{"formula": "Sr₃ScAl₂Cu₄O₁₃", "sg": "No. 143", "xc": "ML-DFT (r2SCAN)", "predicted energy gap [eV]": 0.00}
{"formula": "CuRaAs₂O₇", "sg": "No. 2", "xc": "ML-r²SCAN+U", "predicted energy gap [eV]": 2.54}